- (10-12) Y$_{4}$Ti$_{6}$Cu$_{2}$S$_{11}$ surface [P31m]: ML-DFT (r2SCAN) surface energy per unit area 0.87 J/m²
- YGaO$_{3}$ [Cmcm]: ML-DFT (r2SCAN) ε$_{∞}$ 3.84
- La$_{2}$FeRhTe$_{6}$ [Cmcm]: ML-r2SCAN+rVV10 E$_{f}$ -0.98 eV per atom
- Zn3Te5Pt2Rh10 [Fm-3m]: ML-DFT (r2SCAN) plasma frequency 2.91 eV
- ScGaMo$_{2}$O$_{8}$ [P1]: ML-r2SCAN+U (remark: without LO-TO splitting) maximum zone-center phonon frequency (no LO-TO splitting) 862 cm-1
- MgZnSrF$_{6}$ [P-31c], calculated at 300 K: ML-r2SCAN+U isotopically pure lattice thermal conductivity 3.2 W/m·K
- Ni$_{2}$B–BP(001) interface: ML-DFT (r2SCAN) interfacial energy per unit area (γ$_{int}$) 1.44 J/m²
- Ra$_{3}$Sc$_{2}$S$_{6}$ [I4/mmm]: ML-r2SCAN+rVV10 and HSE06 static dielectric constant ε$_{0}$ 15.2
- a-Al$_{0.42}$W$_{0.32}$Hf$_{0.26}$O$_{2.11}$: ML-r2SCAN+rVV10 (remark: a learned potential made the glass) density ρ 5.88 g cm⁻³
- Ga$_{0.375}$Al$_{0.625}$As/Sn$_{0.09375}$Ge$_{0.90625}$ heterostructure, pseudomorphic on Si$_{0.25}$Ge$_{0.75}$(001): ML-HSE06 + spin-orbit coupling (remark: this method failed a lab check) band offset CBM(Ge$_{0.90625}$Sn$_{0.09375}$) − CBM(Al$_{0.625}$Ga$_{0.375}$As) -0.23 eV
- Ru$_{2}$Pt$_{7}$ [Pbam], neutral V$_{\mathrm{Pt}}$, μ_Pt at the Pt-rich limit: ML-DFT (r2SCAN) defect formation energy 0.85 eV
- Fr₃MnH₅ [I4/mcm]: ML-DFT (r2SCAN) (remark: without LO-TO splitting) maximum zone-center phonon frequency (no LO-TO splitting) 1360 cm-1